Estimated by a model fitted to DFT

| Formula | Functional | Work of separation [J/m²] |
|---|---|---|
| cubic Fe(110)/bcc Mo(110) stack | ML-predicted r2SCAN+rVV10 | 5.13 |
| P-3m1 CaMg2N2(10-11) on P-3m1 CaMg2As2(10-11) | ML-predicted r2SCAN+rVV10 | 1.01 |
| tetragonal TaP(001)/tetragonal Sn(101) stack | ML-predicted r2SCAN+rVV10 | 3.47 |
| rhombohedral Cs2O(10-14)/tetragonal MnO2(100) stack | ML-predicted r2SCAN+rVV10 | 0.93 |